Estimates, from a fitted model

entry: La₆Sc₆Al₂O₂₁ | ML-estimated melting point | 2566 kelvin
entry: CuSb(InSe3)2 | ML-estimated melting point | 964 kelvin